Estimates for ideal, clean interfaces

Fm-3m neodymium monosulfide (100)/Im-3 iridium triphosphide (100)
functional: surrogate r2SCAN+rVV10
remark: this method failed a lab check: work of separation
W_sep: 1.79 J/m^2

Fm-3m potassium bromide (110)/P-4m2 InGaSb2 (100) [zincblende (110)]
functional: surrogate r2SCAN+rVV10
W_sep: 0.5 J/m^2

P4/mmm manganese aluminum (001)/P42/nmc hafnium oxide (001)
functional: surrogate r2SCAN+rVV10
remark: this method failed a lab check: work of separation
W_sep: 1.62 J/m^2

P63/mmc Hf(10-11) on Im-3m Nb(110)
functional: surrogate r2SCAN+rVV10
W_sep: 3.95 J/m^2

R-3m molybdenum diboride (01-12)/R-3m Pt2Te3 (0001)
functional: surrogate r2SCAN+rVV10
W_sep: 1.45 J/m^2

P63/m Nb3Se4 (10-10)/R-3m Ge4As2Te7 (0001)
functional: surrogate r2SCAN+rVV10
remark: this method failed a lab check: work of separation
W_sep: 0.87 J/m^2

P63/mmc BaAgSb (0001)/R-3m cadmium chloride (0001)
functional: surrogate r2SCAN+rVV10
W_sep: 0.3 J/m^2

Fm-3m Co2FeSi(111) on P-3m1 Nd2O3(0001)
functional: surrogate r2SCAN+rVV10
remark: this method failed a lab check: work of separation
W_sep: 2.43 J/m^2